Estimated by a model fitted to DFT

{"compound": "polar orthorhombic hafnium oxide", "space_group": "Pca2₁", "system": "W(Hf)–C(Hf) complex", "method": "ML-estimated HSE06", "remark": "shallow levels aren't counted", "trap depth E_c − E_t (+2/+1) [eV]": 2.84}
{"compound": "4H-silicon carbide", "system": "vacancy-mediated S diffusion on the Si sublattice, charge state -1", "method": "ML-predicted r2SCAN", "migration barrier [eV]": 4.41}